Calculated results with some random noise added

Cu_i-Ga_Al in corundum (alumina) was studied in approximate DFT-HSE06, where its Eb for neutral defects (positive if bound) equals 1.47 eV. Cu_i-C_O in α-quartz silica was studied in approximate DFT-HSE06, where its Eb for EF at midgap (positive if bound) equals 2.13 eV. V_O-V_O in sinoite (disilicon dinitride oxide) was studied in approximate DFT-HSE06 (remark: v_O–v_O(+4) may not be converged), where its Eb for EF at the VBM (positive if bound) equals -1.79 eV. V_Zn-V_Zn in IGZO in P2/m, No. 10 (ordered alloy) was studied in approximate DFT-HSE06 (remark: v_Zn–v_Zn(0) can rearrange into a lower defect; v_Zn–v_Zn can rearrange into a lower defect; the host may rearrange around v_Zn(0)), where its Eb for neutral defects (positive if bound) equals 1.57 eV.